Estimates from a network trained on simulations for possibly hypothetical materials:

Q: What does an ML model of a learned potential give for amorphous Si76Ta24 oxide?
A: The mass density is 3.36 g cm⁻³.

Task: estimate the ML-r2SCAN meta-GGA result for amorphous SiO2/HfO2 with a mixed-oxide dipole layer (50% Ga, 50% Nd) (remark: a learned potential made the glass; this method failed a lab check; the HfO2 is largely crystalline).
Answer: shift in threshold voltage -0.307 V

Q: What does ML-r2SCAN+U give for the niobium indium cobalt fluoride Nb2In3Co3F12 [P1]?
A: The K0 is 24.3 GPa.

Task: estimate the ML-r2SCAN meta-GGA result for an Al4ZnSi2NiO12(40-41) slab [R3].
Answer: surface energy γ 1.59 J m-2

Q: What does ML-r2SCAN meta-GGA give for In3Ni6Sb4Pd2Au [Cmmm]?
A: The estimated electronic band gap is 0.00 eV.

Q: What does ML-r2SCAN meta-GGA give for intermetallic Ni3CuZn4 [I4/mmm]?
A: The plasma frequency is 6.37 eV.

Q: What does ML-r2SCAN+rVV10 give for the scandium indium tin selenide Sc2In3SnSe6 [C2/m]?
A: The estimated electronic band gap is 0.00 eV.

Task: estimate the ML-r2SCAN meta-GGA result for the lanthanum copper germanide La4CuGe8 [Pmm2].
Answer: K0 70 GPa